Estimates for ideal, clean interfaces

Compound & Method & Remark & Ideal work of separation [J/m²] \\
\hline
cubic LaSb(100) on top of cubic Rb$_{2}$S(110) & ML-r²SCAN+rVV10 & this method failed a lab check: work of separation & 0.51 \\
tetragonal Cs$_{2}$HgO$_{2}$(001) on top of cubic Ge(110) & ML-r²SCAN+rVV10 & - & 0.29 \\
P63/mmc C(0001) on P6/mmm SrAg5(11-21) & ML-r²SCAN+rVV10 & - & 0.48 \\
tetragonal TaO$_{2}$(100) on top of orthorhombic YSi(111) & ML-r²SCAN+rVV10 & - & 1.72 \\
TaN(11$\bar{2}$0) [P$\bar{6}$m2] on top of D88 Ti$_{5}$Si$_{3}$(0001) & ML-r²SCAN+rVV10 & - & 4 \\
TiN(001)/B-ended ScB$_{2}$(0001) (aluminium diboride type) & ML-r²SCAN+rVV10 & this method has passed no lab check, and failed one on pairs that react & 2.64 \\
tetragonal Ta$_{2}$B(211) on top of NaCl-type ThGe(100) & ML-r²SCAN+rVV10 & - & 3.15 \\
cubic ZnAl$_{2}$O$_{4}$(100) on top of tetragonal BaZrN$_{2}$(001) & ML-r²SCAN+rVV10 & - & 1.97 \\
cubic HfW$_{2}$(111) on top of rhombohedral In$_{6}$WO$_{12}$(0001) & ML-r²SCAN+rVV10 & this method failed a lab check: work of separation & 3.43 \\
cubic HfC(100) on top of orthorhombic Y$_{3}$Ge$_{5}$(001) & ML-r²SCAN+rVV10 & - & 1.89 \\
cubic MgS(100) on top of tetragonal SrO$_{2}$(001) & ML-r²SCAN+rVV10 & - & 0.95 \\
cubic Fe$_{4}$N(111) on top of cubic CaF$_{2}$(110) & ML-r²SCAN+rVV10 & this method failed a lab check: work of separation & 0.84 \\
Pnnm FeP2(101) on Fd-3m MgIn2S4(100) & ML-r²SCAN+rVV10 & - & 0.88 \\
P4/mmm PdHg(111) on I4/mmm HfH2(101) & ML-r²SCAN+rVV10 & - & 2.32 \\
CsCl-type HoHg(100) on top of tetragonal GeO$_{2}$(100) & ML-r²SCAN+rVV10 & this method failed a lab check: work of separation & 4.03 \\
tetragonal Cu$_{2}$S(100) on top of monoclinic Bi$_{2}$In$_{4}$S$_{9}$(001) & ML-r²SCAN+rVV10 & - & 0.72 \\
Pd(001) on Mo2N(001) (anti-anatase structure) & ML-r²SCAN+rVV10 & this method has passed no lab check, and failed one on pairs that react & 3.73 \\
hexagonal Mg(10$\bar{1}$0) on top of cubic YB$_{12}$(110) & ML-r²SCAN+rVV10 & - & 2.52 \\
rutile RuO$_{2}$(101) on top of A15 Cr$_{3}$Si(100) & ML-r²SCAN+rVV10 & - & 3.77 \\
hexagonal Mo$_{2}$GaC(0001) on top of tetragonal YSi$_{2}$(101) & ML-r²SCAN+rVV10 & - & 3.94 \\
P42/mnm IrO2(100) on F-43m BN(110) & ML-r²SCAN+rVV10 & this method failed a lab check: work of separation & 1.32 \\
cubic Cu$_{3}$TaSe$_{4}$(100) on top of cubic GaAs(100) & ML-r²SCAN+rVV10 & - & 0.99 \\
P-6m2 WC(10-10) on Pm-3m SrHg(110) & ML-r²SCAN+rVV10 & - & 2.24 \\
hexagonal TaB$_{2}$(10$\bar{1}$1) on top of CsCl-type HoHg(111) & ML-r²SCAN+rVV10 & - & 2.45 \\